Within ML-r2SCAN+rVV10 with HSE06 band edges, the orthorhombic GeSe (100)/tetragonal SnF4 (001) interface is found to have a valence offset (film less substrate) of 5.30 eV.
InLa3Sc2Se8Sn (No. 166) was studied in ML-r2SCAN+rVV10, where its bulk modulus equals 46.1 GPa.
Within an ML model of a dielectric-dependent hybrid with spin–orbit coupling, a KTaO3/YGaO3 heterostructure, coherently strained to (001)-oriented KTa0.75Sb0.25O3 (remark: this method failed a lab check) is found to have a hole barrier from the first layer into the second of 0.03 eV.
Within ML-r²SCAN, CuNi9Ta2 (No. 12) is found to have a formation energy of -0.21 eV per atom.
monolayer ZrSe2 on VSe2 was studied in ML-r2SCAN+rVV10 with HSE06 band edges (remark: this method failed a lab check), where its electron barrier equals 0.36 eV.
Ca2Li2Na9O30SbZr10 (No. 2) was studied in ML-r²SCAN, where its hole mass equals 6.6 m_e.
Within ML-r2SCAN+rVV10, C3InN5 (No. 62) is found to have a predicted band gap of 2.51 eV.
a-Ba37Si56As7 (at.%) was studied in ML-r2SCAN+rVV10 (remark: a learned potential made the glass), where its density equals 4.29 g/cm³.